Sn4Pt (space group Ccce) by ML-r2SCAN → zero-point vibrational energy (ZPVE) 18.9 meV per atom
K2Sn(NH2)6 (space group P-3) by ML-r²SCAN+rVV10 → zero-point vibrational energy (ZPVE) 205 meV per atom